Q: What does ML-DFT-r2SCAN give for amorphous Al79Sr13Si8 oxide (remark: a learned potential made the glass)?
A: The E_form is -3.16 eV per atom.

Task: estimate the ML-DFT-r2SCAN result for amorphous Ge63Al33Mg4 oxynitride with 40% N (remark: a learned potential made the glass).
Answer: E_form -1.78 eV per atom

Task: estimate the ML-DFT-r2SCAN result for amorphous Si23.3W7.3Al1.3O63.3N4.8 (remark: a learned potential made the glass).
Answer: E_form -2.61 eV per atom

Q: What does ML-DFT-r2SCAN give for amorphous Si27.1Sc11.1O43.9N17.9 (remark: a learned potential made the glass)?
A: The E_form is -2.52 eV per atom.

Task: estimate the ML-r2SCAN+D3 result for amorphous germanium-silicon-selenium-sulfur (25 at.% Ge, 31 at.% Si, 9 at.% Se and 35 at.% S) (remark: a learned potential made the glass).
Answer: E_form -0.23 eV per atom

Q: What does ML-DFT-r2SCAN give for amorphous Ta14.6Si11.9Sr6.6O66.9 (remark: a learned potential made the glass)?
A: The E_form is -3.05 eV per atom.

Q: What does ML-r2SCAN+D3 give for amorphous Ge37As63 (remark: a learned potential made the glass)?
A: The E_form is -0.05 eV per atom.

Task: estimate the ML-r2SCAN+D3 result for amorphous germanium-silicon-tellurium-sulfur (11 at.% Ge, 8 at.% Si, 51 at.% Te and 30 at.% S) (remark: a learned potential made the glass).
Answer: E_form -0.14 eV per atom

Task: estimate the ML-r2SCAN+D3 result for amorphous germanium-silicon-selenium (11 at.% Ge, 19 at.% Si and 70 at.% Se) (remark: a learned potential made the glass).
Answer: E_form -0.29 eV per atom

Q: What does ML-DFT-r2SCAN give for amorphous Si64La23Al13 oxide (remark: a learned potential made the glass)?
A: The E_form is -3.14 eV per atom.

Q: What does ML-DFT-r2SCAN give for amorphous Si21.5Ta10.4Ti3.9O39.2N25 (remark: a learned potential made the glass)?
A: The E_form is -2.12 eV per atom.

Q: What does ML-r2SCAN+D3 give for amorphous tellurium-selenium (17 at.% Te and 83 at.% Se) (remark: a learned potential made the glass)?
A: The E_form is 0.09 eV per atom.